Surrogate-model predictions

ML-predicted r2SCAN+rVV10 run on P-6m2 ZrTe(10-10) on Pna2_1 ZnCl2(100) (remark: this method failed a lab check: work of separation) finished: ideal work of separation = 0.4 J/m²
ML-predicted r2SCAN+rVV10 run on Fm-3m Co(111) on Pm-3m BaNbO3(100) finished: ideal work of separation = 2.4 J/m²
ML-predicted r2SCAN+rVV10 run on Pm-3m PdCu3(110) on Cmcm VB(010) finished: ideal work of separation = 4 J/m²
ML-predicted r2SCAN+rVV10 run on Pm-3m ScAl3(100) on Pnma SrCaGe(001) (remark: this method failed a lab check: work of separation) finished: ideal work of separation = 1.3 J/m²
ML-predicted r2SCAN+rVV10 run on Cmcm YGe(010) on F-43m SiGe(110) (remark: this method failed a lab check: work of separation) finished: ideal work of separation = 2.1 J/m²
ML-predicted r2SCAN+rVV10 run on P6/mmm ScB2(11-20) on P-3m1 Ag2F(01-11) finished: ideal work of separation = 2.6 J/m²
ML-predicted r2SCAN+rVV10 run on Fm-3m Th(100) on Cmcm NbB(010) finished: ideal work of separation = 3.4 J/m²
ML-predicted r2SCAN+rVV10 run on P63/mmc Re(10-10) on I-4 BAsO4(100) (remark: this method failed a lab check: work of separation) finished: ideal work of separation = 2.3 J/m²
ML-predicted r2SCAN+rVV10 run on Pm-3n Nb3Ge(100) on Pm-3m NdCd(100) finished: ideal work of separation = 2.9 J/m²
ML-predicted r2SCAN+rVV10 run on Cmcm FeAl6(001) on R-3m Ca2PI(0001) (remark: this method failed a lab check: work of separation) finished: ideal work of separation = 0.3 J/m²
ML-predicted r2SCAN+rVV10 run on P6_3/mmc Al5C3N(0001) on Fm-3m K2O(111) finished: ideal work of separation = 0.4 J/m²
ML-predicted r2SCAN+rVV10 run on Cmcm ZrSi(010) on Pbam Y4C5(010) finished: ideal work of separation = 2.3 J/m²